Calculated results with some random noise added

{"formula": "ZnTe (zinc telluride)", "sg": "No. 216", "case": "interstitial Mn diffusion, zinc-blende, doubly positive, unpaired electrons: 5", "xc": "approximate DFT-r2SCAN", "Em (3D) [eV]": 0.98}
{"formula": "ZrSiO4 (zirconium silicate)", "sg": "No. 141", "case": "interstitial N diffusion, zircon-type, triply negative", "xc": "approximate DFT-r2SCAN", "Em (3D) [eV]": 1.31}
{"formula": "MoS2 (molybdenum disulfide)", "sg": "No. 194", "case": "interstitial Sn diffusion, bulk 2H, doubly positive", "xc": "approximate DFT-HSE06", "remark": "r2SCAN's barrier changed by -0.30 eV from the smaller supercell to the larger, so it may not be converged in the cell's size", "ΔEm for migration in the (0 0 1) plane [eV]": 1.34}
{"formula": "YF3 (yttrium fluoride)", "sg": "No. 62", "case": "interstitial B diffusion, orthorhombic, singly negative, unpaired electrons: 2", "xc": "approximate DFT-HSE06", "remark": "In HSE06 the form with 0 unpaired electrons is 0.13 eV lower, and its own barrier is 1.29 eV", "ΔEm for migration in the (1 0 0) plane [eV]": 1.34}
{"formula": "BN (boron nitride)", "sg": "No. 194", "case": "interstitial Cl diffusion, hexagonal, singly negative", "xc": "approximate DFT-r2SCAN", "ΔEm for migration in the (0 0 1) plane [eV]": 0.27}
{"formula": "Si3N4 (silicon nitride)", "sg": "No. 176", "case": "N-vacancy-assisted migration of N-site C, β-phase, net charge 0", "xc": "approximate DFT-r2SCAN", "remark": "In r2SCAN a form with the empty site further from the guest, or the host further rearranged, lies up to 0.4 eV below the lowest compact form; The program warned of excitonic_instability at the lowest form or on the highest hop, so an electronic state may not be the lowest; At the highest saddle the closed shell isn't the lowest electronic state", "barrier to migration along, but not necessarily only along, [0 0 1] [eV]": 5.12}
{"formula": "HfO2 (hafnium oxide)", "sg": "No. 29", "case": "interstitial Ta diffusion, polar orthorhombic, net charge +5", "xc": "approximate DFT-HSE06", "migration energy along [0 0 1] [eV]": 2.81}
{"formula": "GaAs", "sg": "F-43m", "case": "Mo migration by the interstitial mechanism, zinc-blende, charge 0", "xc": "approximate DFT-r2SCAN", "remark": "If the spin changes on the way, to 4 unpaired electrons, the barrier in r2SCAN could be as low as 1.26 eV; If the spin changes on the way, to 4 unpaired electrons, the barrier in HSE06 could be as low as 1.27 eV; If the spin changes on the way, to 2 unpaired electrons, the barrier in r2SCAN in the smaller cell could be as low as 1.69 eV", "Em (3D) [eV]": 2.14}
{"formula": "La2O3 (lanthanum oxide)", "sg": "No. 164", "case": "interstitial Au diffusion, hexagonal, singly negative", "xc": "approximate DFT-r2SCAN", "remark": "In r2SCAN a form with the displaced host atom further from the guest, or the host further rearranged, lies up to 0.2 eV below the lowest compact form", "ΔEm for migration in the (0 0 1) plane [eV]": 1.14}
{"formula": "GeO2", "sg": "P3121", "case": "N migration by the interstitial mechanism, α-quartz, charge +3", "xc": "approximate DFT-r2SCAN", "migration energy along [0 0 1] [eV]": 1.07}
{"formula": "Y2O3 (yttrium oxide)", "sg": "No. 206", "case": "Y-vacancy-assisted migration of Y-site Si, bixbyite, doubly negative", "xc": "approximate DFT-r2SCAN", "Em (3D) [eV]": 2.48}
{"formula": "SnO2 (tin dioxide)", "sg": "No. 136", "case": "Sn-vacancy-assisted migration of Sn-site Y, rutile, net charge -5", "xc": "approximate DFT-HSE06", "remark": "r2SCAN's barrier changed by -0.40 eV from the smaller supercell to the larger, so it may not be converged in the cell's size; The guest and the vacancy have formal charges of one sign, so they may repel, and be kept together only by the definition", "Em (3D) [eV]": 2.63}
{"formula": "LiTaO3 (lithium tantalate)", "sg": "No. 161", "case": "interstitial Ar diffusion, rhombohedral, net charge 0", "xc": "approximate DFT-HSE06", "Em (3D) [eV]": 2.71}
{"formula": "SiC (silicon carbide)", "sg": "No. 186", "case": "C-vacancy-assisted migration of C-site O, 4H, net charge 0", "xc": "approximate DFT-HSE06", "ΔEm for migration in the (0 0 1) plane [eV]": 3.02}